# ML estimates for real and hypothetical materials (not simulated directly)

formula & theory & remark & unrelaxed interfacial separation energy per unit area [J/m^2] \\
\hline
crystalline Ti$_3$Cu on top of alumina & ML-r2SCAN & a learned potential made the glass & 3.95 \\
Al$_3$Ca on top of hafnium oxide & ML-r2SCAN & a learned potential made the glass & 2.07 \\
largely disordered IrMg on top of alumina & ML-r2SCAN & a learned potential made the glass & 3.47 \\
crystalline RuCr on amorphous ZrO2 with 4.5 O/nm² between them & ML-r2SCAN & a learned potential made the glass & 2.57 \\
largely disordered IrPb on top of silica & ML-r2SCAN & a learned potential made the glass & 0.19 \\
MoOs on top of hafnium oxide & ML-r2SCAN & a learned potential made the glass & 2.81 \\
Ti$_3$Ba on top of alumina & ML-r2SCAN & a learned potential made the glass & 2.24 \\
AuMo on amorphous Al2O3 & ML-r2SCAN & a learned potential made the glass & 0.87 \\
Be3Sn on amorphous HfO2 & ML-r2SCAN & a learned potential made the glass & 2.52 \\
Sb3Hf on amorphous HfO2 with 4.5 O/nm² between them & ML-r2SCAN & a learned potential made the glass & 3.04 \\
largely disordered Be3W on amorphous ZrO2 & ML-r2SCAN & a learned potential made the glass & 3.63 \\
W3Ba on amorphous Al2O3 with 7 O/nm² between them & ML-r2SCAN & a learned potential made the glass & 1.81 \\
LaPd on amorphous HfO2 with 4.5 O/nm² between them & ML-r2SCAN & a learned potential made the glass & 3.44 \\
Cu$_3$Ru on top of zirconia, interfacial oxygen 2 nm⁻² & ML-r2SCAN & a learned potential made the glass & 2.13 \\
crystalline WLu on top of hafnium oxide & ML-r2SCAN & a learned potential made the glass & 4.09 \\
largely disordered La3Pt on amorphous SiO2 & ML-r2SCAN & a learned potential made the glass & 3.23 \\
largely disordered CaTi on top of alumina, interfacial oxygen 7 nm⁻² & ML-r2SCAN & a learned potential made the glass & 2.69 \\
CdNi on top of hafnium oxide, interfacial oxygen 2 nm⁻² & ML-r2SCAN & a learned potential made the glass & 1.86 \\
crystalline Lu$_3$Ti on top of zirconia, interfacial oxygen 4.5 nm⁻² & ML-r2SCAN & a learned potential made the glass & 4.89 \\
Zn$_3$Nb on top of alumina & ML-r2SCAN & a learned potential made the glass & 0.91 \\
crystalline Ba3Ta on amorphous Al2O3 & ML-r2SCAN & a learned potential made the glass & 2.74 \\
crystalline Ir$_3$Hf on top of hafnium silicate, interfacial oxygen 7 nm⁻² & ML-r2SCAN & a learned potential made the glass & 2.30 \\
RuTa on top of hafnium silicate & ML-r2SCAN & a learned potential made the glass & 1.89 \\
Ru$_3$W on top of hafnium oxide & ML-r2SCAN & a learned potential made the glass & 2.15 \\